{"compound": "ArS2", "space_group": "P2_1, monoclinic", "method": "ML-r2SCAN+rVV10", "estimated electronic band gap [eV]": 2.37}
{"compound": "Fe2Co2GaP", "space_group": "P-6", "method": "ML-DFT-r2SCAN", "bulk modulus K [GPa]": 171}